Estimates, from a fitted model

# ML-estimated volume per atom [Å³/atom]; ML-estimated energy of formation [eV per atom]; ML-estimated thermal conductivity [W/(m K)]; ML-estimated indentation hardness [gigapascals]
Dy4As6H3C3O18 is 13.85 -2.0 1.6 3.4
TeMo6O14 is 15.01 -1.9 4.0 6.5
Y3POCl4 is 23.7 -2.7 1.7 3.6
NaPd2IO2 (P6222) is 19.11 -0.8 2.7 3.0
NbAgTe2S7 (Cmcm) is 23.6 -0.37 1.2 1.6
LaB2FO4 is 11.12 -3.3 4.2 8
LaRbGeO4 is 16.39 -2.8 1.8 4.5
BBr6N4 is 27.0 -0.07 1.5 0.9
YSeCl is 28.2 -2.4 3.5 2.0
La0.9Eu0.1BiSSeO is 23.3 -1.9 1.1 2.1
Ti2Ta3Rb3O13 is 14.46 -3.0 1.5 7.2
HoAlSi14 is 19.19 -0.05 16 7.7
Mo4AgK7O16 is 17.91 -2.1 1.2 2.1
TlNa6Te is 30.8 -0.38 22 0.67
Cd6PSe5Br is 27.0 -0.64 1.0 1.4
SmCoSi4 (Pmma) is 15.93 -0.54 18 9
AuIn3 is 23.4 -0.15 36 1.1
AlH3BF3 is 9.67 -1.9 3.7 2.3
CrNaCsO4 is 17.98 -2.1 1.4 2.2
Bi2WO4(SiO3)2 is 13.21 -2.3 1.7 6.0
OsLuCa2O6 is 12.52 -2.8 3.0 11
CrTaO is 12.07 -1.4 14 12
V2HfH2O6 is 9.84 -2.5 3.8 9
Ca2FeH6 is 9.69 -0.57 4.2 4.1